orthorhombic Al3 Co2 Pr3 (Cmcm, no. 63) / ML-r2SCAN meta-GGA / shear modulus 27.2 GPa
hexagonal C4 Sn1 Tc4 W4 (P6$_3$/mmc, no. 194) / ML-r2SCAN meta-GGA / shear modulus 153 GPa
tetragonal Hf2 Ir3 Sn1 (P4/mmm, no. 123) / ML-r2SCAN meta-GGA / shear modulus 67 GPa
trigonal Hf2 O1 (P-3m1, no. 164) / ML-DFT (PBEsol) / shear modulus 111 GPa
triclinic Bi1 S2 Sc1 (P1, no. 1) / ML-r2SCAN+rVV10 / shear modulus 18.4 GPa
orthorhombic Ag3 Ge2 Rb1 (Pmmn, no. 59) / ML-r2SCAN meta-GGA / shear modulus 17.8 GPa
monoclinic Ir2 Pt4 W1 (C2/m, no. 12) / ML-r2SCAN meta-GGA / shear modulus 135 GPa
Y3Ti4GeAuSeN2 (P-6m2) / ML-r2SCAN meta-GGA / shear modulus 72 GPa
tetragonal Al3 Li1 Mg1 Sb4 (P-42m, no. 111) / ML-r2SCAN+rVV10 / shear modulus 26.2 GPa
hexagonal F1 N2 Zr3 (P6$_3$/mmc, no. 194) / ML-DFT (PBEsol) / shear modulus 92 GPa
Ti3CoTe (P21/m) / ML-r2SCAN meta-GGA / shear modulus 50 GPa
tetragonal In1 Ni4 Ta5 (P4/mmm, no. 123) / ML-r2SCAN meta-GGA / shear modulus 65 GPa